Estimates, from a fitted model

Inset: YbSi2.95In0.05; ML-estimated elastic constant C44 = 77 GPa.
Ni0.6Ir0.4 — ML-estimated elastic constant c44: 150 GPa